Values estimated by a neural network for possibly hypothetical materials (not calculations).

According to ML-r2SCAN with HSE06 band edges, a film of Nb3In on BAs(001) (remark: this method failed a lab check) has an n-type Schottky barrier height of 1.2 eV.